Machine-learning estimates, not calculations

The Cl_{As}–Cl_{As} complex in cubic BAs was studied in ML-HSE06 (remark: shallow levels aren't counted), where its E(+/0) - E_VBM equals 1.24 eV. Within surrogate HSE06, the Ta_{Sn}–Cuᵢ complex in rutile SnO₂ [No. 136] (remark: shallow levels aren't counted) is found to have an E(3+/2+) - E_VBM of 1.1 eV. The Ti_{Al}–Cᵢ complex in rhombohedral LaAlO₃ was studied in ML-estimated HSE06 (remark: shallow levels aren't counted), where its E(+/0) - E_VBM equals 3.51 eV. The Lu_{Si}–Oᵢ complex in α-quartz SiO₂ was studied in ML-predicted HSE06 (remark: shallow levels aren't counted), where its E(0/-) - E_VBM equals 2.82 eV.